Rough figures, taken from calculations and perturbed at random

## α-Al2O3, Cl-Zr pair (Cl_O–Zr_Al)
approximate HSE06 results
remark: Cl_O–Zr_Al(-1) has rearranged away from the named sites; the host may rearrange around Cl_O–Zr_Al(-1)
binding energy (positive if they attract) (Cl_O(+1) + Zr_Al(-1) + e⁻ → Cl_O–Zr_Al(-1)): 1.71 eV

## baddeleyite (ZrO2), Hf-Ta pair (Hf_Zr–Ta_Zr)
approximate HSE06 results
binding energy (positive if they attract) (between neutral defects): -0.12 eV

## polar orthorhombic HfO2 [Pca21], Ti-vacancy pair (Ti_Hf–V_O)
approximate HSE06 results
binding energy (positive if they attract) (Ti_Hf(-1) + v_O(+2) → Ti_Hf–v_O(+1)): 0.71 eV

## wurtzite GaN [P63mc], Mn on Ga's site next to Sc on Ga's site
approximate HSE06 results
transition level above valence band (+1/0): 1.36 eV

## beta-Ga2O3 [C2/m], C on O's site next to Sn on Ga's site
approximate HSE06 results
binding energy (positive if they attract) (C_O(0) + Sn_Ga(+1) → C_O–Sn_Ga(+1)): 0.66 eV

## diamond cubic Si [Fd-3m], Te-N pair (Te_Si–N_i)
approximate HSE06 results
binding energy (positive if they attract) (Fermi level at mid-gap): 1.21 eV